Predictions of a model fitted to DFT for real and hypothetical materials

Calculations on RbMg2B2O4(BO3) [Pmn21] with ML-r²SCAN yield a hole mass of 9.9 m_e.